# Approximate values from a learned model for possibly hypothetical materials (not first-principles results)

a-Al₀.₆₄Sr₀.₃₁Pb₀.₀₅O₁.₃₂
functional: ML-DFT-r2SCAN
remark: a learned potential made the glass
total dielectric constant (electronic + ionic): 10.2